Surrogate-model predictions

crystal  method  remark  work of separation W_sep [J/m2]
fluorite-structured NiSi2 (111) with a CuAu (101) overlayer  ML-estimated r2SCAN+rVV10  this method has passed no lab check, and failed one on pairs that react  2.58
film of bcc W (110) on cubic FeS2 (100)  ML-estimated r2SCAN+rVV10  this method failed a lab check: work of separation  2.97